Approximate values: calculated results with some random noise added.

The table lists the approximate DFT-r2SCAN activation barrier for 3D migration (upper bound) for migration of the Mg_Hf–V_Hf pair in polar orthorhombic hafnium oxide (net charge -6) (remark: The guest and the vacancy have formal charges of one sign, so they may repel, and be kept together only by the definition) as about 3.83 eV.
We consider palladium interstitial migration in polar orthorhombic hafnium oxide (net charge 0), for which the approximate DFT-r2SCAN upper-bound migration barrier for 2D percolation within the (0 1 0) plane is about 1.0 eV.
Result for Zr migration by the interstitial mechanism in Al2O3 (C2/m, θ-phase, charge +4) (remark: r2SCAN's barrier changed by +0.51 eV from the smaller supercell to the larger, so it may not be converged in the cell's size; In r2SCAN a form with the displaced host atom further from the guest, or the host further rearranged, lies up to 0.3 eV below the lowest compact form), approximate DFT-r2SCAN level, activation barrier for 3D migration (upper bound): 3.47 eV.
The value we adopt for the approximate DFT-r2SCAN activation barrier for 3D migration (upper bound) of N migration by the interstitial mechanism in Y3Al5O12 (Ia-3d, garnet, charge -1) is 0.90 eV.
Approximate DFT-r2SCAN puts the upper-bound migration barrier for 2D percolation within the (1 0 0) plane for Br migration by the interstitial mechanism in Ga2O3 (C2/m, β-phase, charge -1) (remark: In r2SCAN a form with the displaced host atom further from the guest, or the host further rearranged, lies up to 0.2 eV below the lowest compact form) at about 3.02 eV.
Modelling indium interstitial migration in wurtzite gallium nitride (singly positive) (remark: In r2SCAN a form with the displaced host atom further from the guest, or the host further rearranged, lies up to 0.2 eV below the lowest compact form) with approximate DFT-r2SCAN, one finds that the activation barrier for 3D migration (upper bound) is 2.53 eV.
Within the approximate DFT-r2SCAN approximation, the activation barrier for 3D migration (upper bound) for He migration by the interstitial mechanism in ZnO (P63mc, wurtzite, charge 0) takes the value 0.77 eV.
System: nickel interstitial migration in 4H-silicon carbide (net charge 0); functional: approximate DFT-r2SCAN; activation barrier for 3D migration (upper bound): about 2.48 eV.
